Machine-learning estimates, not calculations

[surrogate r2SCAN+rVV10] hexagonal CdSe(11-20)/tetragonal Sr2TiO4(110) junction: W_sep = 0.64 J/m^2
[surrogate r2SCAN+rVV10] tetragonal Sn(110)/cubic TiN(100) junction: W_sep = 1.02 J/m^2
[surrogate r2SCAN+rVV10] monoclinic Ni3Sn4(001)/cubic Mo3Ga(111) junction: W_sep = 3.34 J/m^2
[surrogate r2SCAN+rVV10] rhombohedral Ni3Se2(01-12)/cubic LuPd(110) junction: W_sep = 2.06 J/m^2
[surrogate r2SCAN+rVV10] tetragonal Sr4As2O(001)/hexagonal WSe2(0001) junction: W_sep = 0.48 J/m^2
[surrogate r2SCAN+rVV10] tetragonal Zr3Te(110)/cubic TaIr3(100) junction: W_sep = 5.8 J/m^2
[surrogate r2SCAN+rVV10] hexagonal Pt2Si3(10-10)/orthorhombic SiSe2(110) junction (remark: this method failed a lab check: work of separation): W_sep = 0.3 J/m^2
[surrogate r2SCAN+rVV10] rhombohedral CuCrO2(1-102)/cubic BaSe(100) junction: W_sep = 0.66 J/m^2
[surrogate r2SCAN+rVV10] cubic TmTl(110)/cubic VIr3(110) junction: W_sep = 4.23 J/m^2
[surrogate r2SCAN+rVV10] tetragonal TiAl3(001)/tetragonal NbP(001) junction: W_sep = 4.1 J/m^2
[surrogate r2SCAN+rVV10] cubic Na(111)/orthorhombic Au2O3(010) junction (remark: this method failed a lab check: work of separation): W_sep = 3.77 J/m^2
[surrogate r2SCAN+rVV10] B-terminated TaB2(0001) covered by Rh(001) (remark: this method has passed no lab check, and failed one on pairs that react): W_sep = 4.89 J/m^2
[surrogate r2SCAN+rVV10] tetragonal TaNi2(112)/cubic LiCl(100) junction (remark: this method failed a lab check: work of separation): W_sep = 0.63 J/m^2
[surrogate r2SCAN+rVV10] tetragonal ZrO2(100)/rhombohedral B(11-20) junction: W_sep = 2.02 J/m^2
[surrogate r2SCAN+rVV10] hexagonal YCuO2(10-10)/tetragonal CuAlS2(101) junction: W_sep = 0.82 J/m^2
[surrogate r2SCAN+rVV10] tetragonal W5Si3(110)/cubic La(100) junction: W_sep = 3.04 J/m^2